Machine-learning estimates, not calculations

Crystal	Symmetry	Case	Theory	Result
m-ZrO2	-	nearest-neighbor pair of a nitrogen atom at an interstitial site and a nitrogen interstitial	estimated HSE06	pair binding energy at total charge -4 -0.48 eV
bulk hexagonal BN	-	nearest-neighbour configuration of the Si_N substitutional defect and the Ta-on-B substitution	ML-estimated HSE06	binding energy of the neutral pair 3.04 eV
wurtzite AlN	P63mc	Fe_Al-Mg_Al pair	estimated HSE06	binding energy associated with Fe_Al(0) + Mg_Al(0) → Fe_Al–Mg_Al(0) 0.5 eV
monoclinic HfO2	-	Ba_Hf-N_i pair	ML-estimated HSE06	binding energy (positive if they attract) (between neutral defects) 3.23 eV